Formula & Symmetry & Functional & Mean κ$_{lat}$ at 300 K with no phonon–isotope scattering (r2SCAN phonon BTE) [W/mK] \\
\hline
MgCu$_{2}$GeSe$_{4}$ & #82 & ML-r²SCAN & 4.5 \\